Properties predicted by machine learning for materials that may not exist.

ZnNiS (space group R3m); ML-r2SCAN+rVV10; bare plasma frequency ω$_{pl}$ 2.04 eV
Ag$_2$NiIn (space group Fm$\bar{3}$m); ML-r2SCAN; bare plasma frequency ω$_{pl}$ 7.15 eV
Y6Mg4GaCu2Ni (space group Imm2); ML-r2SCAN; bare plasma frequency ω$_{pl}$ 2.59 eV
V$_4$RuSe$_2$S (space group P2/m); ML-r2SCAN+rVV10; bare plasma frequency ω$_{pl}$ 1.92 eV
AuBiSb$_2$ (space group C2/m); ML-r2SCAN; bare plasma frequency ω$_{pl}$ 7.73 eV
Y$_6$SiAs$_2$Se$_3$ (space group C2/m); ML-r2SCAN; bare plasma frequency ω$_{pl}$ 4.11 eV
Pd$_3$Cu$_5$ (space group Cmmm); ML-r2SCAN; bare plasma frequency ω$_{pl}$ 6.08 eV
Sr$_{12}$V$_9$Bi$_6$O$_{44}$ (space group P$\bar{6}$m2); ML-r2SCAN; bare plasma frequency ω$_{pl}$ 0.47 eV
Lu$_3$ScAl$_4$Ga$_4$ (space group P3m1); ML-r2SCAN; bare plasma frequency ω$_{pl}$ 3.41 eV
Zn$_7$GaCo$_6$Sb$_4$ (space group C2); ML-r2SCAN; bare plasma frequency ω$_{pl}$ 2.09 eV
Sr2MgPd3Si4 (space group P-4m2); ML-r2SCAN; bare plasma frequency ω$_{pl}$ 4.92 eV
YNi$_4$ZnGa$_2$ (space group R$\bar{3}$m); ML-r2SCAN; bare plasma frequency ω$_{pl}$ 4.91 eV
LaNiSn (space group P6$_3$/mmc); ML-r2SCAN; bare plasma frequency ω$_{pl}$ 3.60 eV
Ca$_3$Al$_2$Ga$_3$ (space group C2/m); ML-r2SCAN; bare plasma frequency ω$_{pl}$ 3.60 eV
U$_4$SnSb$_2$Se (space group P2/m); ML-r2SCAN+rVV10; bare plasma frequency ω$_{pl}$ 1.87 eV
V$_6$ReMn$_5$ (space group Immm); ML-r2SCAN; bare plasma frequency ω$_{pl}$ 4.10 eV